PbTiO$_{3}$–LaLuO$_{3}$ heterointerface grown on BaHf$_{0.25}$Ti$_{0.75}$O$_{3}$(001) / an ML model of a dielectric-dependent hybrid+SOC (remark: this method failed a lab check) / valence band offset ΔE$_{v}$ (positive if lower in the second layer): 0.6 eV
PbZr0.25Ti0.75O3/PbSnO3 on KTa0.5Sb0.5O3(001) / an ML model of a dielectric-dependent hybrid+SOC (remark: this method failed a lab check) / valence band offset ΔE$_{v}$ (positive if lower in the second layer): 0.5 eV
Ba$_{x}$Pb$_{1-x}$HfO$_{3}$ (x = 0.5)–Y$_{x}$Bi$_{1-x}$ScO$_{3}$ (x = 0.5) heterointerface grown on PbZr$_{0.5}$Hf$_{0.5}$O$_{3}$(001) / an ML model of a dielectric-dependent hybrid+SOC (remark: this method failed a lab check) / valence band offset ΔE$_{v}$ (positive if lower in the second layer): -0.3 eV
β-Al1.25Ga0.75O3/β-Al1.5Ga0.5O3 on β-V1.5In0.25Ga0.25O3(010) / an ML model of a dielectric-dependent hybrid+SOC (remark: this method failed a lab check) / valence band offset ΔE$_{v}$ (positive if lower in the second layer): 0.1 eV
β-(In$_{x}$Ga$_{1-x}$)$_{2}$O$_{3}$ (x = 0.25)–β-Ga$_{2}$O$_{3}$ heterointerface grown on β-Sc$_{2}$O$_{3}$(010) / an ML model of a dielectric-dependent hybrid+SOC (remark: this method failed a lab check) / valence band offset ΔE$_{v}$ (positive if lower in the second layer): 0.1 eV
CaZr$_{x}$Sn$_{1-x}$O$_{3}$ (x = 0.75)–SrHf$_{x}$Sn$_{1-x}$O$_{3}$ (x = 0.75) heterointerface grown on BaTiO$_{3}$(001) / an ML model of a dielectric-dependent hybrid+SOC (remark: this method failed a lab check) / valence band offset ΔE$_{v}$ (positive if lower in the second layer): 0.1 eV
Sr$_{0.5}$Pb$_{0.5}$Zr$_{0.75}$Hf$_{0.25}$O$_{3}$–YScO$_{3}$ heterointerface grown on YInO$_{3}$(001) / an ML model of a dielectric-dependent hybrid+SOC (remark: this method failed a lab check) / valence band offset ΔE$_{v}$ (positive if lower in the second layer): 0.6 eV
Ca$_{x}$Pb$_{1-x}$HfO$_{3}$ (x = 0.5)–KTaO$_{3}$ heterointerface grown on BaHf$_{0.25}$Ti$_{0.75}$O$_{3}$(001) / an ML model of a dielectric-dependent hybrid+SOC (remark: this method failed a lab check) / valence band offset ΔE$_{v}$ (positive if lower in the second layer): 1.0 eV
β-(Al$_{x}$Ga$_{1-x}$)$_{2}$O$_{3}$ (x = 0.125)–β-Al$_{0.75}$In$_{0.5}$Ga$_{0.75}$O$_{3}$ heterointerface grown on β-Al$_{0.25}$Ga$_{1.75}$O$_{3}$($\bar{2}$01) / an ML model of a dielectric-dependent hybrid+SOC (remark: this method failed a lab check) / valence band offset ΔE$_{v}$ (positive if lower in the second layer): -0.3 eV
Ba$_{x}$Sr$_{1-x}$TiO$_{3}$ (x = 0.5)–K$_{0.5}$Ag$_{0.5}$Nb$_{0.5}$Sb$_{0.5}$O$_{3}$ heterointerface grown on KTaO$_{3}$(001) / an ML model of a dielectric-dependent hybrid+SOC (remark: this method failed a lab check) / valence band offset ΔE$_{v}$ (positive if lower in the second layer): 0.3 eV
PbSnO$_{3}$–Ca$_{0.5}$Pb$_{0.5}$Sn$_{0.5}$Ti$_{0.5}$O$_{3}$ heterointerface grown on PrScO$_{3}$(001) / an ML model of a dielectric-dependent hybrid+SOC (remark: this method failed a lab check) / valence band offset ΔE$_{v}$ (positive if lower in the second layer): -0.4 eV
PbSn0.5Ti0.5O3/BaHf0.75Sn0.25O3 on SrTiO3(001) / an ML model of a dielectric-dependent hybrid+SOC (remark: this method failed a lab check) / valence band offset ΔE$_{v}$ (positive if lower in the second layer): 1.2 eV
LaInO$_{3}$–Ba$_{x}$Ca$_{1-x}$HfO$_{3}$ (x = 0.5) heterointerface grown on SrSnO$_{3}$(001) / an ML model of a dielectric-dependent hybrid+SOC (remark: this method failed a lab check) / valence band offset ΔE$_{v}$ (positive if lower in the second layer): 0.7 eV
BaHf0.5Ti0.5O3/PbHfO3 on SrSnO3(001) / an ML model of a dielectric-dependent hybrid+SOC (remark: this method failed a lab check) / valence band offset ΔE$_{v}$ (positive if lower in the second layer): -0.9 eV
Ba0.5Pb0.5TiO3/PbSn0.5Ti0.5O3 on Ba0.5Pb0.5TiO3(001) / an ML model of a dielectric-dependent hybrid+SOC (remark: this method failed a lab check) / valence band offset ΔE$_{v}$ (positive if lower in the second layer): 0.0 eV
KTaO$_{3}$–Sr$_{x}$Pb$_{1-x}$SnO$_{3}$ (x = 0.5) heterointerface grown on La$_{0.5}$Y$_{0.5}$Ga$_{0.25}$Sc$_{0.75}$O$_{3}$(001) / an ML model of a dielectric-dependent hybrid+SOC (remark: this method failed a lab check) / valence band offset ΔE$_{v}$ (positive if lower in the second layer): -0.7 eV
PbTiO3/BaTiO3 on NaNbO3(001) / an ML model of a dielectric-dependent hybrid+SOC (remark: this method failed a lab check) / valence band offset ΔE$_{v}$ (positive if lower in the second layer): 0.9 eV
CaZr$_{x}$Sn$_{1-x}$O$_{3}$ (x = 0.75)–Sr$_{x}$Pb$_{1-x}$TiO$_{3}$ (x = 0.5) heterointerface grown on SrSnO$_{3}$(001) / an ML model of a dielectric-dependent hybrid+SOC (remark: this method failed a lab check) / valence band offset ΔE$_{v}$ (positive if lower in the second layer): -1.5 eV
β-AlIn0.25Ga0.75O3/β-AlGaO3 on β-Al0.5In0.25Ga1.25O3(001) / an ML model of a dielectric-dependent hybrid+SOC (remark: this method failed a lab check) / valence band offset ΔE$_{v}$ (positive if lower in the second layer): 0.0 eV
β-AlGaO3/β-Al1.5In0.25Ga0.25O3 on β-AlGaO3(−201) / an ML model of a dielectric-dependent hybrid+SOC (remark: this method failed a lab check) / valence band offset ΔE$_{v}$ (positive if lower in the second layer): -0.1 eV
KTaO$_{3}$–SrSnO$_{3}$ heterointerface grown on LSAT(001) / an ML model of a dielectric-dependent hybrid+SOC (remark: this method failed a lab check) / valence band offset ΔE$_{v}$ (positive if lower in the second layer): 0.4 eV
β-(Al$_{x}$Ga$_{1-x}$)$_{2}$O$_{3}$ (x = 0.375)–β-(Al$_{x}$In$_{1-x}$)$_{2}$O$_{3}$ (x = 0.75) heterointerface grown on β-Al$_{0.25}$Ga$_{1.75}$O$_{3}$($\bar{2}$01) / an ML model of a dielectric-dependent hybrid+SOC (remark: this method failed a lab check) / valence band offset ΔE$_{v}$ (positive if lower in the second layer): -0.1 eV
β-Al$_{0.25}$In$_{0.5}$Ga$_{1.25}$O$_{3}$–β-(Al$_{x}$In$_{1-x}$)$_{2}$O$_{3}$ (x = 0.75) heterointerface grown on β-Al$_{0.5}$Ga$_{1.5}$O$_{3}$($\bar{2}$01) / an ML model of a dielectric-dependent hybrid+SOC (remark: this method failed a lab check) / valence band offset ΔE$_{v}$ (positive if lower in the second layer): 0.4 eV
β-(Al$_{x}$Ga$_{1-x}$)$_{2}$O$_{3}$ (x = 0.25)–β-Al$_{1.25}$In$_{0.5}$Ga$_{0.25}$O$_{3}$ heterointerface grown on β-Al$_{0.5}$Ga$_{1.5}$O$_{3}$($\bar{2}$01) / an ML model of a dielectric-dependent hybrid+SOC (remark: this method failed a lab check) / valence band offset ΔE$_{v}$ (positive if lower in the second layer): -0.2 eV